Surrogate-model predictions

When P6/mmm SrAg5(10-10) on P42/mnm MgH2(100) is calculated with estimated r2SCAN+rVV10 (remark: this method failed a lab check: work of separation), the work of separation is 0.86 J/m².

We ran estimated r2SCAN+rVV10 on the C15 NdPt2(110)/hexagonal NbAu2(10-10) interface and found that its work of separation is 4.05 J/m².

We ran estimated r2SCAN+rVV10 on magnesium(0001)/TaN-terminated ε-TaN-structured tantalum nitride (11−21) (remark: this method has passed no lab check, and failed one on pairs that react) and found that its work of separation is 2.35 J/m².

When the cubic FeCo(110)/orthorhombic AlGaN2(100) [wurtzite (11-20)] interface is calculated with estimated r2SCAN+rVV10 (remark: this method failed a lab check: work of separation), the work of separation is 2.19 J/m².

When the hexagonal zirconium diboride (11-20)/monoclinic strontium dialuminate (110) interface is calculated with estimated r2SCAN+rVV10 (remark: this method failed a lab check: work of separation), the work of separation is 2.57 J/m².

We ran estimated r2SCAN+rVV10 on Fd-3m ZrW2(110) on Pnma YF3(010) (remark: this method failed a lab check: work of separation) and found that its work of separation is 1.05 J/m².

We ran estimated r2SCAN+rVV10 on rhodium(001)/magnesium titanate (10−14) (remark: this method failed a lab check: a work of adhesion's change between two substrates) and found that its work of separation is 1.34 J/m².

We ran estimated r2SCAN+rVV10 on the D03 LaMg3(111)/orthorhombic vanadium monoboride (001) interface and found that its work of separation is 2.75 J/m².

We ran estimated r2SCAN+rVV10 on Cmcm ZrTe5(010) on Fm-3m Na2O(111) (remark: this method failed a lab check: work of separation) and found that its work of separation is 0.27 J/m².

When the rhombohedral Y6WO12(11-20)/orthorhombic barium bromide (001) interface is calculated with estimated r2SCAN+rVV10, the work of separation is 0.77 J/m².

We ran estimated r2SCAN+rVV10 on Immm LiC(011) on Cmc21 Si2N2O(110) and found that its work of separation is 1.93 J/m².

When I-4 Zr3Te(110) on Pnma LaRhO3(001) is calculated with estimated r2SCAN+rVV10 (remark: this method failed a lab check: work of separation), the work of separation is 5.66 J/m².

When P63/mmc Er(10-11) on P42/nmc ZrO2(101) is calculated with estimated r2SCAN+rVV10 (remark: this method failed a lab check: work of separation), the work of separation is 2.34 J/m².

When the fcc aluminum(111)/tetragonal Ga2AsP(100) [zincblende (110)] interface is calculated with estimated r2SCAN+rVV10 (remark: this method failed a lab check: work of separation), the work of separation is 1.04 J/m².

When P63/mmc Cd(0001) on P-1 Mg2V2O7(001) is calculated with estimated r2SCAN+rVV10 (remark: this method failed a lab check: work of separation), the work of separation is 0.49 J/m².

When the cubic LaPd3(111)/orthorhombic dimolybdenum carbide (101) interface is calculated with estimated r2SCAN+rVV10, the work of separation is 2.87 J/m².

We ran estimated r2SCAN+rVV10 on I4/mmm Hf3Te2(001) on P63/mmc Hf(0001) and found that its work of separation is 1.69 J/m².

When the monoclinic molybdenum dioxide (10-1)/hexagonal InGaO3(0001) interface is calculated with estimated r2SCAN+rVV10 (remark: this method failed a lab check: work of separation), the work of separation is 1.65 J/m².

We ran estimated r2SCAN+rVV10 on palladium(111)/thorium dioxide (110) (remark: this method failed a lab check: a work of adhesion's change between two substrates) and found that its work of separation is 1.38 J/m².

We ran estimated r2SCAN+rVV10 on the orthorhombic Pd2B(110)/hexagonal pentatitanium trisilicide (10-11) interface and found that its work of separation is 3.76 J/m².

When the rhombohedral uranyl fluoride (0001)/tetragonal lutetium orthovanadate (100) interface is calculated with estimated r2SCAN+rVV10, the work of separation is 0.35 J/m².

We ran estimated r2SCAN+rVV10 on the bcc molybdenum(110)/orthorhombic Ti6Ge5(110) interface and found that its work of separation is 4.31 J/m².

We ran estimated r2SCAN+rVV10 on the orthorhombic Hf3AlN(001)/fcc rhodium(111) interface and found that its work of separation is 5.08 J/m².

When the orthorhombic platinum monogermanide (001)/tetragonal titanium trialuminide (001) interface is calculated with estimated r2SCAN+rVV10, the work of separation is 2.85 J/m².